According to ML-r2SCAN+rVV10, amorphous Na–Nb–O (43.1 at.% Na, 10.1 at.% Nb and 46.8 at.% O) (remark: a learned potential made the glass) has a mass density of 3.33 g/cm^3.

At the ML-r2SCAN+rVV10 level, amorphous Sb19Si17Te36Se28 (remark: a learned potential made the glass) shows a mass density of 4.68 g/cm^3.